compound	space group	theory	total (electronic + ionic) dielectric constant
CaNiPd3O8	No. 166	ML-DFT-r2SCAN	9.8